Output of a DFT surrogate for real and hypothetical materials.

Within ML-r²SCAN, SrAl2Zn3Cu6Ge8 (space group P-4m2) is found to have an unscreened plasma frequency of 4.76 eV.
The Na_Y defect in rhombohedral Y₃IrO₆ (space group R-3, #148) (at the allowed chemical potentials that minimize its formation energy) was studied in ML-r2SCAN with HSE06 band edges (remark: further charges may be stable), where its defect formation energy E^f for a mid-gap Fermi level equals -1.22 eV.
Y(0001)/Mg₂SiO₄(100) (olivine structure) was studied in ML-r2SCAN+rVV10 with HSE06 band edges, where its Ec − EF at the interface equals 1.77 eV.
The (311) surface of cubic Laves phase ThIr₂ was studied in ML-GGA-PBEsol, where its WF equals 3.81 eV.
Within ML-r2SCAN+rVV10, rhombohedral Mg₂Al₃MoS₈ (space group R-3m, #166) is found to have an electron band mass of 0.93 m_e.
Within ML-r2SCAN+rVV10, the cubic IrP₃(100)/orthorhombic TiGe₂(111) interface (remark: this method failed a lab check) is found to have a work per unit area to separate the interface into two free surfaces of 1.85 J m-2.
Within ML-r2SCAN+U, P3O7(OH) (space group P21/m) is found to have an estimated electronic band gap of 6.45 eV.
The Srᵢ defect in orthorhombic barium tetratitanate (BaTi₄O₉) (space group Pmmn, #59) was studied in an ML model of the study of a defect (r2SCAN, against HSE06's band edges, with one trapped carrier's self-interaction removed) (remark: further charges may be stable), where its defect formation energy E_f (EF at midgap, most favorable chemical potentials) equals -0.79 eV.
Within an ML model of the study of adsorption in HSE06+D4 (starting from r2SCAN's structures), the (21-30) surface of hexagonal TiVAl₄B₁₂ (space group P6/mmm, #191) is found to have a ΔE_ads(OH) at the HSE06-D4 level of -1.96 eV.
non-crystalline Ti₀.₆₂Zn₀.₃₈Ox was studied in ML-r2SCAN+rVV10 (remark: a learned potential made the glass), where its formation energy relative to the pure elements equals -2.81 eV/atom.
Within ML-r²SCAN, an amorphous SiO₂/HfO₂ gate stack with 75% Mg–25% Ta oxide dipole layer (remark: a learned potential made the glass; this method failed a lab check; the HfO2 is largely crystalline) is found to have a Vt shift of -0.256 V.
The (001) surface of Y4Si2O7S3 (space group I41/amd) (from the bulk band edges) was studied in ML-HSE, where its valence band maximum below the vacuum level equals 6.63 eV.
rhombohedral Ba₃Ce₂Al₄Si₂Rh₇ (space group R-3m, #166) was studied in ML-PBEsol+SOC, where its electrical resistivity at 300 K equals 69 μΩ·cm.
Within ML-r²SCAN, the (010) surface of orthorhombic AcIr₂Ga₃ (space group Cmcm, #63) is found to have a WF of 3.52 eV.
Mg migration by the interstitial mechanism in MgSiN2 (space group I-42d) (charge: 2, path: the easiest) was studied in ML-HSE06 on a learned potential's paths, where its Em equals 0.83 eV.
Within ML-r²SCAN, the (130) surface of Y4AsTe3 (space group Cmmm) is found to have a WF of 2.99 eV.